Mg₆IrZn [Amm2] was studied in ML-r²SCAN, where its estimated energy band gap equals 0.00 eV.
Within ML-r²SCAN, ScNb₃In₂C₂ [P4̄] is found to have an estimated energy band gap of 0.00 eV.
Ho2U2Re2O15 [P-1] was studied in ML-r2SCAN+rVV10 (remark: 4f levels left out), where its estimated energy band gap equals 0.37 eV.
Within ML-PBEsol, V₂Al₃O₈ [C2/m] is found to have an estimated energy band gap of 0.00 eV.
Within ML-PBEsol, MoPC2 [R-3m] is found to have an estimated energy band gap of 0.00 eV.
CdF₂·H₂O [P2₁] was studied in ML-r2SCAN+rVV10, where its estimated energy band gap equals 4.05 eV.
Zr3Cu2Si4 [C2/m] was studied in ML-r²SCAN, where its estimated energy band gap equals 0.00 eV.
Within ML-r2SCAN+rVV10, TlHo₃Hf₂ [Immm] (remark: 4f levels left out) is found to have an estimated energy band gap of 0.00 eV.
Within ML-r²SCAN, YAgW₂O₈ [P2/c] is found to have an estimated energy band gap of 2.56 eV.
Within ML-PBEsol, Hf₂Al₇Co₂Ir [P6₃/mmc] is found to have an estimated energy band gap of 0.00 eV.
CuNi₅Pd₃Se₉ [Pa3̄] was studied in ML-r²SCAN, where its estimated energy band gap equals 0.00 eV.
Within ML-r2SCAN+rVV10, Co₃Te₁₂H₁₆W₄N₂₈O [P1̄] is found to have an estimated energy band gap of 0.32 eV.